Estimates, from a fitted model

For each compound: ML-estimated volume modulus [GPa]; ML-estimated Debye temperature [K]
KHSe2O6F2 is 17.3, 228
Ca1.99Ba0.01FeReO6 is 186, 474
Zr3Sb5.3Se1.7 is 88, 289
Bi5 Lu3 Ti1 is 68, 161
Si4 W1 is 183, 608
Ge6 Ni7 Tm4 is 129, 325
H2 O23 Pr6 Rb2 Ti6 is 124, 434
Cu3Te2Pt is 77, 190
Cd4 Tb1 is 59, 203
F2 is 4.01, 157
LaNi2P1.52Ge0.48 is 118, 403
As2 La4 Se1 Te2 (C2/m) is 54, 216
Mo1 P4 Yb2 is 107, 298
Cu1 Sb2 is 71, 238
As1 Cd3 I3 is 21.6, 134
MnFe6O8 is 168, 467
Cs2 O5 Si1 Zn2 is 62, 290
K3P5O9 is 19.3, 276
Mg2SiI is 35.4, 277
Se1 Zr1 is 118, 354
Al7 Rh3 is 150, 499
CsBaZn2F7 is 45.5, 279
Er4 S27 Tm2 W6 is 48.0, 225
Co11 H1 is 187, 459